Q: What does ML-r2SCAN and r2SCAN+rVV10 give for K₄CdAs₂ (R3̄m, #166)?
A: The ε(0) is 7.8.

Task: estimate the ML-r2SCAN+rVV10 result for hafnium ditelluride (0001) deposited on tin dioxide (100) (remark: this method failed a lab check).
Answer: separation work 0.30 J m⁻²

Task: estimate the ML-r2SCAN+rVV10 result for lanthanum copper oxysulfide (001) deposited on Hf₅Al₃N (101̄1) (remark: this method failed a lab check).
Answer: separation work 2.79 J m⁻²

Q: What does ML-r2SCAN give for a-Zn₀.₆₅W₀.₂₄Ti₀.₁₁O₁.₅₉ (remark: a learned potential made the glass)?
A: The zero-frequency dielectric constant is 14.4.

Q: What does ML-LDA give for Sr3CuSn3 (C2/m)?
A: The modulus of rigidity (G) is 28.5 GPa.

Q: What does ML-r2SCAN+rVV10 give for antimony (0001) deposited on Ba₂NF (101̄4), coincidence cell 2 (remark: this method failed a lab check)?
A: The separation work is 0.67 J m⁻².

Task: estimate the ML-HSE06 result for PdIO₄ (P2₁/c, #14).
Answer: estimated band-gap energy 1.46 eV

Task: estimate the ML-r2SCAN result for Ta₆PdSb (Cmcm, #63).
Answer: estimated band-gap energy 0.00 eV

Q: What does ML-r2SCAN+rVV10 give for the titanium disulfide/ML tungsten disulfide contact?
A: The Wad (unrelaxed) is 0.28 J m⁻².

Task: estimate the ML-r2SCAN result for RaSr₃SnMo₃O₁₅ (P1̄, #2).
Answer: bulk modulus K 63 GPa

Q: What does ML-r2SCAN with hybrid band edges give for an a-Ca₀.₉La₀.₁O₁.₀₅ gate dielectric on silicon (remark: a learned potential made the glass; this method failed a lab check)?
A: The CBO (Ca₀.₉La₀.₁O₁.₀₅ relative to Si) is 1.14 eV.

Q: What does ML-r2SCAN+rVV10 give for tungsten diselenide (0001) deposited on aluminum fluoride (011̄2) (remark: this method failed a lab check)?
A: The separation work is 0.19 J m⁻².

Task: estimate the ML-HSE06 result for a-Al₀.₄₇Si₀.₃₈Y₀.₁₅O₁.₆₉ (remark: a learned potential made the glass).
Answer: estimated band gap (tail states included) 5.62 eV

Task: estimate the ML-r2SCAN+rVV10 with HSE06 band edges result for a zirconium dihydride (101) contact to tetragonal hafnium oxide (100) (remark: this method failed a lab check).
Answer: electron barrier height 1.87 eV

Task: estimate the ML model of a dielectric-dependent hybrid + spin-orbit coupling result for the interface of strontium titanate with LaIn₀.₅Al₀.₅O₃, coherently strained to (001)-oriented SrTiO₃ (remark: this method failed a lab check).
Answer: CBM of LaAl₀.₅In₀.₅O₃ relative to SrTiO₃ 2.58 eV

Task: estimate the ML-r2SCAN result for amorphous Mg60Si31Ti9 oxide (remark: a learned potential made the glass).
Answer: estimated band gap (tail states included) 3.44 eV

Q: What does ML-HSE06 give for K2Rb2Sc10CuTe15 (P21/m)?
A: The estimated band-gap energy is 0.00 eV.

Q: What does ML-r2SCAN+rVV10 give for the (210) surface of CsBe4(BO3)3 (Pnma)?
A: The specific surface energy is 0.89 J m⁻².

Q: What does ML-r2SCAN give for CaBeO2 (P212121)?
A: The bulk modulus K is 125 GPa.

Q: What does ML-r2SCAN give for Mn[B(OH)₄]I(0 0 1) surface (P4/n, #85) (from the bulk band edges)?
A: The IP is 5.87 eV.

Q: What does ML-r2SCAN give for Th₄Mn₂Ni₈Be₃Si₃As₄N₄ (I4/mmm, #139)?
A: The bulk modulus K is 152 GPa.

Task: estimate the ML model of a dielectric-dependent hybrid + spin-orbit coupling result for PbTiO3/KNbO3 on K0.5Ag0.5Ta0.75Sb0.25O3(001) (remark: this method failed a lab check).
Answer: CBM of KNbO₃ relative to PbTiO₃ -0.48 eV

Q: What does ML-r2SCAN with HSE06 band edges give for the niobium-tin/In₂AsP (110) interface (remark: this method failed a lab check)?
A: The electron barrier height is -0.03 eV.

Task: estimate the ML-r2SCAN result for AlOs/a-HfSiO₄ (remark: a learned potential made the glass).
Answer: W_sep (unrelaxed) 1.41 J m⁻²